| compound | symmetry | functional | imaginary dielectric function ε2 (interband only) at 1 eV |
|---|---|---|---|
| Ta₄Nb₅Mo | P4/mmm, tetragonal | ML-DFT (r2SCAN) | 11.9 |